Machine-learning estimates for known or invented materials:

| Compound | Space group | System | Method | Remark | Result |
|---|---|---|---|---|---|
| CsTlPbF6 | P312 | - | ML-r2SCAN | - | shear modulus 6.6 GPa |
| VMg₂CaO₄ | R3̄m | - | ML-r2SCAN+U | - | formation energy -2.85 eV atom⁻¹ |
| chromium in molybdenum at 500 K | - | - | ML-r2SCAN | - | Gibbs free energy of grain boundary segregation -0.43 eV |
| Ba₀.₅Pb₀.₅TiO₃–KTa₀.₂₅Nb₀.₇₅O₃ heterointerface, (001) orientation, at the in-plane lattice constant of Ba₀.₅Pb₀.₅TiO₃ | - | - | an ML model of a dielectric-dependent hybrid+SOC | this method failed a lab check | barrier height for electrons going from Ba₀.₅Pb₀.₅TiO₃ to KTa₀.₂₅Nb₀.₇₅O₃ -0.36 eV |
| Ti₂Hf₃Ba₅Se₁₅ | C2 | - | ML-r2SCAN | - | compression modulus 42.0 GPa |
| Re | P6₃/mmc | dilute-limit W incorporation | ML-r2SCAN | - | solution energy referenced to the solute's elemental chemical potential -0.17 eV |
| a-HfO₂ covered by Ta₃Cr, interfacial oxygen 4.5 nm⁻² | - | - | ML-r2SCAN | a learned potential made the glass; this method failed a lab check | effective workfunction Φ_eff 3.96 eV |
| Mo | - | dilute-limit Sn incorporation | ML-r2SCAN | - | solution energy referenced to the solute's elemental chemical potential 0.58 eV |
| AlSrGeF | P4/nmm | - | ML-r2SCAN | - | predicted band gap E_g 0.00 eV |
| amorphous SrO–Al₂O₃–Y₂O₃ (67.5 mol% SrO, 16.6 mol% Al₂O₃, 15.9 mol% Y₂O₃) | - | - | an ML model of a learned potential | - | ρ 4.22 g cm⁻³ |
| HfZr3O8 | P1 | Cr on Hf's site, in the growth that favours it most | ML-r2SCAN with HSE06 band edges | further charges may be stable | formation energy for E_F in the middle of the band gap 0.99 eV |
| GaNi₆Ta | Fm3̄m | - | ML-r2SCAN | - | shear modulus 109 GPa |
| Pb₄Au₃K(112) surface | P4/mmm | - | ML-r2SCAN | - | adsorption energy E_ads of H at the r2SCAN level 0.19 eV |
| NiAl (110)/orthorhombic perovskite-structured NaTaO₃ (001) | - | - | ML-r2SCAN+rVV10 | this method failed a lab check | ideal work of separation (W_sep) 1.01 J/m^2 |
| Sr(HS2)(SH) | P21 | - | ML-r2SCAN+rVV10 | - | compression modulus 25.5 GPa |
| Mg3Bi2 | P-3m1 | - | ML-r2SCAN+rVV10 | - | electron effective mass m* 0.187 m₀ |
| Ir (001)/Mo-terminated cubic perovskite-structured SrMoO₃ (001) | - | - | ML-r2SCAN+rVV10 | this method failed a lab check | ideal work of separation (W_sep) 3.20 J/m^2 |
| Rh (111)/rock salt-structured MgO (001) | - | - | ML-r2SCAN+rVV10 with HSE06 band edges | - | Φ_Bn 3.89 eV |
| BaTiSi3O9 | P-6c2 | O vacancy, in the growth that favours it most | ML-r2SCAN with HSE06 band edges | further charges may be stable | formation energy for E_F in the middle of the band gap 0.14 eV |
| Hg0.4375Mg0.5625Se/InP on InP(001) | - | - | ML-HSE06+SOC | this method failed a lab check | barrier height for electrons going from Hg₀.₄₃₇₅Mg₀.₅₆₂₅Se to InP 0.26 eV |
| Mo₈P₅/Ga₂AsSb (110) | - | - | ML-r2SCAN | - | interfacial energy per unit area (γ_int) 1.12 J/m^2 |
| P-3m1 BaMg2P2(10-11) on P4/nmm BaHI(001) | - | - | ML-r2SCAN+rVV10 | this method failed a lab check | separation work 0.30 J/m^2 |
| Y₂Se₃O₉ | P6₃/m | - | ML-r2SCAN | - | electron effective mass m* 1.65 m₀ |
| Na2TeO3 | P321 | - | ML-r2SCAN+rVV10 | - | compression modulus 37.3 GPa |